# Properties predicted by machine learning for materials that may not exist (not calculations)

With ML-r2SCAN, we obtain for Mg6Ni3B2Pt3 (P4/mmm) a reflectivity at 450 nm of 54.9 %.

Calculations on ScZn4Fe2SbS11 (Cmm2, no. 35) with ML-r2SCAN + spin-orbit coupling yield a spin-splitting parameter α of the conduction band of 0.0711 eV Å.

With ML-HSE06, we obtain for the (100) face of AlCrSnO6 (P4_2nm, no. 102) (from the bulk band edges) an electron affinity (EA) of 6.91 eV.

With ML-r2SCAN+rVV10, we obtain for Au(001) on Al-ended Ti2AlN(0001) (211 MAX structure) a film–substrate separation of 1.98 Å.

Calculations on Li2CdHfF8 (I-4) with ML-r2SCAN shifted to the HSE06 gap yield a RI at 589 nm (polarization ⊥ c) of 1.52.

Calculations on MgAl2SiAu10 (P4/mmm, no. 123) with ML-r2SCAN yield a mean imaginary part of the interband dielectric function from 800 to 2500 nm of 41.6.

With ML-r2SCAN, we obtain for BaCa2Pd2 (P4/mbm, no. 127) a K/G of 2.24.

With ML-r2SCAN+rVV10, we obtain for Cs4Li2SbAs (P-6m2, no. 187) an E(VB) − E(VB−1) of 0.012 eV.